A fitted model's guesses for known or invented materials (not first-principles results).

Formula	Symmetry	Method	Remark	Result
S-Si-Te glass (33 at.% Si and 15 at.% Te, balance S)	-	ML-r2SCAN with HSE06's shift	a learned potential made the glass; this method failed a lab check	estimated band gap energy by the Tauc method 1.95 eV
orthorhombic ErZrNi	Pmc2₁	ML-DFT (r2SCAN)	-	bulk modulus B 90 GPa
Ta₂Se/InSe monolayer	-	ML-r2SCAN+rVV10 with HSE06 band edges	this method failed a lab check	n-type Schottky barrier 0.06 eV
CaTiO₃/PbTiO₃ heterostructure on a (001) SrTiO₃ substrate	-	an ML model of a dielectric-dependent hybrid with spin–orbit coupling	this method failed a lab check	conduction band offset Ec(second layer) − Ec(first layer) -0.32 eV